In₀.₇₅Ga₀.₂₅As₀.₈₇₅Sb₀.₁₂₅/Al₀.₃₇₅Ga₀.₆₂₅As₀.₇₅Sb₀.₂₅ heterojunction, strained to In₀.₉₃₇₅Al₀.₀₆₂₅As (001) / ML-HSE06+SOC (remark: this method failed a lab check) / conduction band lineup (second layer measured from the first layer) 0.6 eV
InMnAg₂Te₄ (I4̄, #82) / ML-r²SCAN / Drude plasma energy ħΩ_p 2.3 eV
Mg₃Y₂P₄ (P2/m, #10), temperature: 300 / ML-r²SCAN / direction-averaged phonon thermal conductivity of the isotopically pure crystal at 300 K from the Boltzmann transport equation with r2SCAN 5 W/m-K
LaCu2AlSe4 (P3121) / ML-r²SCAN / effective mass of a hole (m*h) 1.1 m0
TiCr2 on β-Ga2O3(-201) / ML-r2SCAN with HSE06 band edges (remark: this method failed a lab check) / Schottky barrier Φn -0.1 eV
Mg₀.₆₁Zn₀.₃₉O glass / ML-r2SCAN+rVV10 (remark: a learned potential made the glass) / density ρ 4.0 g/cm³
Cu₃Pd₂ (P3̄m1, #164), (011̄1) facet / ML-RPBE / ΔE_H (RPBE) -0.2 eV
CaO(100)/Ge(110) junction, coincidence cell 3 / ML-r2SCAN+rVV10 with HSE06 band edges / valence band lineup (film measured from the substrate) -2.7 eV